Surrogate-model predictions for known or invented materials (not first-principles results)

Mg2(TeO4)(OH)2 (C2/c), interstitial O, in the growth that favours it most; ML-r²SCAN with HSE06 band edges (remark: further charges may be stable); energy of formation for net charge +1 with the electron chemical potential at the VBM 1.29 eV